Machine-learning estimates, not calculations

YB₄(001) on top of SiO₂(001) [P4₁2₁2] / surrogate r2SCAN+rVV10 (remark: this method failed a lab check: work of separation) / work of separation W_sep: 3.22 J m⁻²
I4/mmm Pa(110) on Cmc21 Mg2PN3(100) / surrogate r2SCAN+rVV10 (remark: this method failed a lab check: work of separation) / work of separation W_sep: 2.73 J m⁻²